{"formula": "LiBe₅GeP₅", "sg": "No. 2", "case": "evaluated at temperature T = 300 K", "xc": "ML-r²SCAN+rVV10", "polycrystalline lattice thermal conductivity (100 nm grain size) [W/m-K]": 4.8}
{"formula": "Y₂Rh₅PtB₂", "sg": "No. 127", "xc": "ML-r2SCAN meta-GGA", "resistivity–mean free path product (ρλ) [×10⁻¹⁶ Ω m²]": 16.0}
{"formula": "O₁₄H₁₂CoN₈", "sg": "No. 2", "xc": "ML-r²SCAN+rVV10 shifted to the HSE06 gap", "direct optical absorption onset E_onset at 1 μm⁻¹ [eV]": 3.57}
{"formula": "MgAg2Ga", "sg": "R-3m", "xc": "ML-r2SCAN meta-GGA", "lowest principal unscreened plasma frequency [eV]": 7.14}
{"formula": "P₁₄H₁₁BaO₄", "sg": "No. 15", "xc": "ML-r²SCAN with spin–orbit coupling", "conduction-band spin-splitting coefficient α [eV Å]": 0.0000}
{"formula": "KCuRh₂Se₄", "sg": "No. 160", "xc": "ML-r²SCAN+rVV10 and r²SCAN", "elastic stiffness constant C12 [GPa]": 49}
{"formula": "Si₃Mo", "sg": "No. 139", "xc": "ML-r2SCAN meta-GGA", "elastic stiffness constant C33 [GPa]": 382}
{"formula": "Rb₂ZnP₄O₁₂", "sg": "No. 9", "xc": "ML-r2SCAN meta-GGA", "splitting of the top two valence bands [eV]": 0.002}
{"formula": "Ni₈AlPd₂", "sg": "No. 12", "xc": "ML-r2SCAN meta-GGA", "visible light transmittance of a 10 nm film [%]": 22.5}
{"formula": "MgVO₄", "sg": "No. 8", "xc": "ML-r²SCAN+U and HSE06", "energy harvesting figure of merit in the optimum orientation [GPa]": 5.97}
{"formula": "Hf2NiMg", "sg": "P21/m", "xc": "ML-r2SCAN meta-GGA", "reflectivity at 650 nm [%]": 54.6}
{"formula": "SrNi2RuIn4", "sg": "R-3m", "xc": "ML-r2SCAN meta-GGA", "real permittivity ε′ at 633 nm": -2.7}
{"formula": "Y₂PdB₂", "sg": "No. 186", "xc": "ML-r²SCAN+rVV10", "inverse volume compressibility [GPa]": 100}
{"formula": "Hf₁₅Zr₇TiCuGe₇", "sg": "No. 2", "xc": "ML-r2SCAN meta-GGA", "interband ε2 averaged over 800–2500 nm": 39.5}
{"formula": "C₁₆H₁₂O₅Li", "sg": "No. 13", "xc": "ML-r²SCAN+rVV10", "dE_g/dP [meV/GPa]": -81}
{"formula": "La₃Co₈Zn", "sg": "No. 160", "xc": "ML-r2SCAN meta-GGA", "hyperbolic window width [eV]": 0.000}
{"formula": "Cu2VGaO4", "sg": "P-3m1", "xc": "ML-r²SCAN+U shifted to the HSE06 gap", "birefringence Δn at 589 nm": 0.48}
{"formula": "TaVWRu", "sg": "No. 216", "xc": "ML-r2SCAN meta-GGA", "modulus of elasticity in tension [GPa]": 318}
{"formula": "Mg₂AlV₃O₁₁", "sg": "No. 2", "xc": "ML-r²SCAN+U shifted to the HSE06 gap", "νd": 23.2}
{"formula": "ZnFe3", "sg": "Pmm2", "xc": "ML-r2SCAN meta-GGA", "unscreened Drude plasma frequency ħω_p [eV]": 5.99}
{"formula": "Pt₅GeAs", "sg": "No. 123", "xc": "ML-r2SCAN meta-GGA", "volume [Å^3/atom]": 15.9}
{"formula": "Al₃Ni₆Sn₂GePt₆", "sg": "No. 2", "xc": "ML-r2SCAN meta-GGA", "absolute value of the spin polarization at EF [%]": 4.3}
{"formula": "ScNiAl₂", "sg": "No. 63", "xc": "ML-r2SCAN meta-GGA", "phonon cutoff frequency [cm⁻¹]": 390}
{"formula": "Sr₃Pd₄Ga₄", "sg": "No. 217", "xc": "ML-r2SCAN meta-GGA", "absorptive part of the interband relative permittivity at 0.75 eV": 61}
{"formula": "S(PO₄)₂", "sg": "No. 164", "xc": "ML-r²SCAN+rVV10", "electron DOS mass mde [mₑ]": 1.11}
{"formula": "Mn2P2O7", "sg": "P1", "xc": "ML-HSE06, on the structure from r²SCAN+U, of the electrons alone, at long wavelengths", "refraction index": 1.69}
{"formula": "amorphous B–N (59 at.% B and 41 at.% N, 3.190 g/cm3)", "xc": "ML-r²SCAN with HSE06's shift", "remark": "a learned potential made the glass; this method failed a lab check", "real part of the refractive index at 633 nm": 2.651}
{"formula": "ordered Zr₀.₄Ti₀.₆N", "sg": "No. 166", "xc": "ML-r2SCAN meta-GGA", "total magnetic moment per atom [μB per atom]": 0.000}
{"formula": "Mg₆Al₁₈NiPd₃", "sg": "No. 44", "xc": "ML-r2SCAN meta-GGA", "D(EF) with spin-orbit interaction [per eV per atom]": 0.302}
{"formula": "MgBi₇Cl₁₂", "sg": "No. 148", "xc": "ML-r2SCAN meta-GGA", "estimated dE_g/d ln V [eV]": 0.44}
{"formula": "CuZr₂Rh₄Zn", "sg": "No. 166", "xc": "ML-r2SCAN meta-GGA", "reflectance trough wavelength [nm]": 524}
{"formula": "CsIr3Al2", "sg": "P-3m1", "xc": "ML-r2SCAN meta-GGA", "elastic stiffness constant C13 [GPa]": 23}